Estimated by a model fitted to DFT

corundum (aluminum(III) oxide), C-Sn pair (C<sub>Al</sub>–Sn<sub>Al</sub>)
functional: surrogate HSE06
remark: shallow levels aren't counted
transition level ε(-3/-2) measured from the VBM: 6.14 eV

monoclinic zirconium(IV) oxide, P-Re pair (P<sub>Zr</sub>–Re<sub>Zr</sub>)
functional: ML-predicted HSE06
remark: shallow levels aren't counted
transition level ε(-4/-3) measured from the VBM: 5.06 eV

HfO2 (Pca21), Lu on Hf's site next to a vacancy of O
functional: ML-estimated HSE06
remark: shallow levels aren't counted
transition level ε(0/+1) measured from the VBM: 3.94 eV

quartz (silicon(IV) oxide) (No. 154), Cu-Na pair (Cu<sub>i</sub>–Na<sub>i</sub>)
functional: ML-estimated HSE06
remark: shallow levels aren't counted
transition level ε(+2/+3) measured from the VBM: 0.91 eV

ordered Hf<sub>0.5</sub>Zr<sub>0.5</sub>O<sub>2</sub> (No. 7), Al-B pair (Al<sub>Hf</sub>–B<sub>Hf</sub>), alloy in an ordered configuration
functional: ML-HSE06
remark: shallow levels aren't counted
transition level ε(0/+1) measured from the VBM: 0.76 eV

aluminium nitride, W-vacancy pair (W<sub>Al</sub>–V<sub>N</sub>)
functional: estimated HSE06
remark: shallow levels aren't counted
acceptor ionization energy (-1/0): 4.12 eV